compound; symmetry; method; predicted VBM–CBM gap [eV]
HfTiSbP; P63mc; ML-DFT-r2SCAN; 0.00